Estimated by a model fitted to DFT

Within surrogate HSE06, C substituting for O paired with a single O vacancy at nearest-neighbour distance in cubic Sc2O3 (Ia-3) (remark: shallow levels aren't counted) is found to have a position of the +4/+3 level above the VBM of 2.52 eV.
Fe on B's site next to Se on N's site in cubic BN was studied in ML-estimated HSE06 (remark: shallow levels aren't counted), where its transition level above valence band (0/-1) equals 5.58 eV.
The F_O-P_O pair in wurtzite BeO was studied in ML-HSE06 (remark: shallow levels aren't counted), where its -2/-4 level, VBM-referenced equals 9.4 eV.
Sn migration by the interstitial mechanism in ZnS (F-43m) (zinc-blende, charge +2) was studied in estimated r2SCAN, where its energy barrier for diffusion (excluding formation) equals 1.03 eV.
Within estimated hybrid DFT (HSE06), interstitial Cr paired with interstitial vanadium in zinc-blende InP is found to have an association energy (positive means attraction) for Fermi energy at the conduction band edge of 0.8 eV.
Within ML-estimated HSE06, one Li atom in an interstitial position as a nearest neighbour of a single Lu atom replacing Ga in β-Ga2O3 is found to have a reaction energy gain for Lu_Ga(0) + Li_i(+1) → Lu_Ga–Li_i(+1) of 0.06 eV.
Within surrogate r2SCAN, As atom at an interstitial site, q = +3 in GeO2 (rutile) is found to have a migration barrier of 1.97 eV.
A complex of one Ta atom in place of a host Al atom and the Cu_i defect at nearest-neighbour separation in corundum (Al2O3) was studied in ML-predicted HSE06, where its complex binding energy, Ta_Al(+2) + Cu_i(+3) → Ta_Al–Cu_i(+5) equals -1.97 eV.